# Values estimated by a neural network for possibly hypothetical materials

When a film of RbLuO<sub>2</sub> (0001) (R-3m) on Sc<sub>2</sub>O<sub>3</sub> (100) (Ia-3) is calculated with ML-r2SCAN+rVV10 with HSE06 band edges, the valence band offset ΔE<sub>v</sub> (positive if lower in Sc<sub>2</sub>O<sub>3</sub>) is 2.45 eV. We ran ML-r2SCAN+rVV10 with HSE06 band edges on Cmcm Al2TiO5(010) on F-43m CdTe(110) and found that its valence band offset ΔE<sub>v</sub> (positive if lower in CdTe) is -3.21 eV. When a film of ZnCr<sub>2</sub>O<sub>4</sub> (100) (Fd-3m) on BaS (100) (Fm-3m) is calculated with ML-r2SCAN+rVV10 with HSE06 band edges, the valence band offset ΔE<sub>v</sub> (positive if lower in BaS) is -1.03 eV. When Immm Na2PtO2(011) on F-43m ZnSe(100) is calculated with ML-r2SCAN+rVV10 with HSE06 band edges, the valence band offset ΔE<sub>v</sub> (positive if lower in ZnSe) is 0.40 eV.